YIr2Si2 (I4/mmm) by ML-r²SCAN → predicted band gap 0.00 eV
Pd8Sb (Pbcm, orthorhombic) by ML-r²SCAN → predicted band gap 0.00 eV
Sr2CaZr10Sn5Ru2 (Cmcm) by ML-r²SCAN → predicted band gap 0.00 eV
PdAu2Sb4 (I422) by ML-r²SCAN → predicted band gap 0.00 eV